A machine-learned model estimated all of the following values to approximate the stated functional; they are not calculations or measurements. Some random noise has been added.

The interface segregation energy obtained with ML-estimated r²SCAN for the amorphous Sc0.6La0.4O1.5/Si(001) heterointerface hosting a single Ag interstitial (remark: an idealized interface; a learned potential made the glass) is -1.36 eV.
The predicted dopant segregation energy (positive if the dopant prefers the semiconductor interior to every interface site) for Al on the Si sublattice at the interface that Si(001) forms with Er5Si3 (Mn5Si3 type) (remark: an idealized interface), using ML-estimated r²SCAN, is about -1.5 eV.
The entry for Pb on SiGe(110) with the Bi-on-Si substitution at the interface (remark: an idealized interface) records the ML-estimated r²SCAN segregation energy (energy change on moving the dopant from inside the semiconductor to its most stable interface site) as -1.9 eV.
The interface segregation energy (lowest-energy interface site minus semiconductor bulk site) for one N atom in an interstitial position at the boundary between Ge(110) and a film of Cu (remark: an idealized interface), according to ML-estimated r²SCAN, is -1.3 eV.
What does ML-estimated r²SCAN give for the interface segregation energy of Bi occupying one Si site at the junction of W and Si(110) (remark: an idealized interface)? about -1.3 eV.
We report the ML-estimated r²SCAN segregation energy for Hf at an interstitial site at the buried interface of NiGe-covered Si(111) (remark: an idealized interface) as about -2.0 eV.
At the ML-estimated r²SCAN level, the dopant segregation energy (positive if the dopant prefers the semiconductor interior to every interface site) for the Pd interstitial at the interface that Si(110) forms with Ti (hcp) (remark: an idealized interface) is -2.2 eV.
